Output of a DFT surrogate for known or invented materials

[ML-DFT (r2SCAN)] Ti3Pd5 on 6H-SiC(0001): interface energy = 1.50 J/m²
[an ML model of a dielectric-dependent hybrid + SOC] YLuO3/BiScO3 on SrZr0.75Ti0.25O3(001) (remark: this method failed a lab check): hole barrier from the first layer into the second = -0.39 eV
[ML-hybrid DFT (HSE06)] CePbF6 (space group P-31c): predicted band gap = 3.34 eV
[ML-r²SCAN+rVV10] Rb₂Ge₂S₅ (space group C2/c, No. 15), neutral vacant sulfur site, S-rich chemical potentials: formation energy = 1.19 eV
[ML-DFT (r2SCAN)] Rh (space group Fm-3m), dilute Si solute: heat of solution from its element = -1.57 eV
[ML-r²SCAN+rVV10 with HSE06 band edges] Y₂SeS₂ (space group Immm, No. 71), vacant yttrium site, at the allowed chemical potentials that minimize its formation energy (remark: further charges may be stable): formation energy with Fermi level in mid gap = 2.77 eV
[ML-DFT (r2SCAN)] Y4Co2Sn5 (space group C2/m), (001) surface: work function = 4.06 eV
[ML-DFT (r2SCAN)] Y₂Rh₅ZnNi₂ (space group Pmmm, No. 47): predicted band gap = 0.00 eV
[ML-DFT (r2SCAN)] Ta electrode on amorphous HfSiO₄ (remark: a learned potential made the glass; this method failed a lab check): effective work function = 4.11 eV
[ML-r²SCAN with HSE06 band edges] LaSi₂ in contact with H-terminated diamond(110) (remark: this method failed a lab check): electron barrier = 3.96 eV
[ML-vdW-DF-cx] GeTeS (space group P2₁/c, No. 14): predicted band gap = 0.76 eV
[ML-DFT (r2SCAN)] BaSrCu₂S₃ (space group I4mm, No. 107): bulk modulus = 57 GPa
[ML-r²SCAN+rVV10] CaGa4Cu3PS8 (space group C2/c): predicted band gap = 1.00 eV
[ML-r²SCAN+rVV10] Cs₃K₂Bi₂H₂Au₅ (space group Cmmm, No. 65): electron effective mass = 0.34 m_e
[ML-DFT (r2SCAN)] amorphous Co54Al13W18Ta15 (remark: a learned potential made the glass): density = 12.19 g/cm³
[ML-DFT (r2SCAN)] amorphous Co61B27Al12 (remark: a learned potential made the glass): formation energy = -0.08 eV/atom
[ML-DFT (r2SCAN)] YCoHf₄ (space group Cmcm, No. 63), (112) facet: surface energy = 1.73 J/m2
[ML-r²SCAN+rVV10 with HSE06 band edges] LaAsTe(001) deposited on LiOH(001): valence offset (film less substrate) = 4.61 eV
[ML-hybrid DFT (HSE06)] a-Al-Ta-Si-O (cation ratio Al:Ta:Si = 61:32:7) (remark: a learned potential made the glass): predicted gap with tail states = 5.00 eV
[ML-DFT (r2SCAN)] Li₃MgTaO₅ (space group P1̄, No. 2), (010) facet, from the bulk band edges: ionization potential = 6.13 eV
[ML-r²SCAN+rVV10] LaNbSe₄ (space group I4̄2m, No. 121), (110) facet: surface energy = 0.40 J/m2
[ML-r²SCAN+rVV10] Na(110)/NiSi(210) interface (remark: this method failed a lab check): work of separation = 1.57 J/m²
[ML-r²SCAN+rVV10 with HSE06 band edges] WSi₂N₄ monolayer/RuO₂(110) (remark: this method failed a lab check): electron barrier = 2.06 eV
[ML-hybrid DFT (HSE06)] Ca₃Zn₄Sn₂Se₃O₁₈ (space group Pbca, No. 61): predicted band gap = 3.99 eV